formula & symmetry & method & remark & highest Γ-point phonon frequency [cm-1] \\
\hline
V4CoSe8 & P63/mmc & ML-r2SCAN & without LO-TO splitting & 330 \\
HfCr2MnO6 & R3 & ML-r²SCAN+U & without LO-TO splitting & 682 \\